A fitted model's guesses for known or invented materials (not calculations):

ML-r2SCAN meta-GGA gives MgNiAl (space group P-62m, #189) a bulk resistivity at room temperature of 13.3 uOhm cm.
ML-r2SCAN meta-GGA predicts that Ti₆TaBi (space group Amm2, #38) has a bulk resistivity at room temperature of 161 uOhm cm.
ML-r2SCAN meta-GGA gives SrPd₂Ti₂ (space group I4/mmm, #139) a bulk resistivity at room temperature of 48 uOhm cm.
ML-r2SCAN meta-GGA predicts that MgScN (space group P4/nmm, #129) has a bulk resistivity at room temperature of 11.8 uOhm cm.
ML-PBEsol + spin-orbit coupling gives FePS (space group Pmn2₁, #31) a bulk resistivity at room temperature of 58 uOhm cm.
ML-r2SCAN meta-GGA predicts that Mn₆Zn₅Sn₂Au₁₅ (space group C2/m, #12) has a bulk resistivity at room temperature of 25.3 uOhm cm.
ML-r2SCAN meta-GGA predicts that Cd₅Cu₅O₁₂ (space group C2/m, #12) has a bulk resistivity at room temperature of 63 uOhm cm.
ML-r2SCAN meta-GGA predicts that Sr₃Ag₂Al₇ (space group R-3m, #166) has a bulk resistivity at room temperature of 21.0 uOhm cm.
ML-GGA-PBEsol gives Sn₂SbTe (space group P4/mmm, #123) a bulk resistivity at room temperature of 20.1 uOhm cm.
ML-r2SCAN meta-GGA gives Y₂ScAlSn₂Pd₁₅ (space group Pnma, #62) a bulk resistivity at room temperature of 20.5 uOhm cm.
ML-r2SCAN meta-GGA gives Pd₆ZnSe₂ (space group I4mm, #107) a bulk resistivity at room temperature of 69 uOhm cm.
ML-GGA-PBEsol gives HoZrB₄ (space group Pbam, #55) a bulk resistivity at room temperature of 17.1 uOhm cm.
ML-r2SCAN meta-GGA gives La₄NbGa₁₂Pt₅Au₃ (space group P4/mmm, #123) a bulk resistivity at room temperature of 44.5 uOhm cm.
ML-PBEsol + spin-orbit coupling predicts that Co₃Pt₁₁S₇ (space group P4/nmm, #129) has a bulk resistivity at room temperature of 49 uOhm cm.
ML-GGA-PBEsol predicts that Mn₂InCu (space group Pmmm, #47) has a bulk resistivity at room temperature of 35.5 uOhm cm.
ML-r2SCAN meta-GGA predicts that LaScTaIr₂ (space group I-4m2, #119) has a bulk resistivity at room temperature of 47 uOhm cm.